Surrogate-model predictions

cubic YP (100)/α-NdB3O6 (10-1) by surrogate r2SCAN+rVV10 (remark: this method failed a lab check: work of separation) => work of separation 0.69 J/m²
rhombohedral Ti5Al2C3 (0001)/tetragonal WSi2 (110) by surrogate r2SCAN+rVV10 => work of separation 4.83 J/m²
cubic La2O3 (110)/monoclinic Pb2O3 (100) by surrogate r2SCAN+rVV10 => work of separation 1.46 J/m²
trigonal IrGe4 (0001)/trigonal TiSe2 (0001) by surrogate r2SCAN+rVV10 => work of separation 1.01 J/m²
N-terminated Ti3AlN (001)–Ce (111) interface by surrogate r2SCAN+rVV10 (remark: this method has passed no lab check, and failed one on pairs that react) => work of separation 2.48 J/m²
cubic HfW2 (100)/hexagonal ScB2 (11-20) by surrogate r2SCAN+rVV10 => work of separation 5.46 J/m²
Pm-3m AuZn(100) on Fm-3m PtIn2(111) by surrogate r2SCAN+rVV10 => work of separation 1.94 J/m²
cubic ZrN (100)/orthorhombic BaPd (010) by surrogate r2SCAN+rVV10 => work of separation 0.81 J/m²
Li2CO3 (001)–Ga (010) interface by surrogate r2SCAN+rVV10 (remark: this method failed a lab check: a work of adhesion's change between two substrates) => work of separation 0.28 J/m²
tetragonal VNi3 (001)/pyrochlore Bi2Ru2O7 (100) by surrogate r2SCAN+rVV10 => work of separation 3.16 J/m²
Fdd2 Y3Ge5(011) on Pnma Cr3C2(001) by surrogate r2SCAN+rVV10 => work of separation 3.1 J/m²
P63/mmc Ru(0001) on Fm-3m SnTe(100) by surrogate r2SCAN+rVV10 (remark: this method failed a lab check: work of separation) => work of separation 2.22 J/m²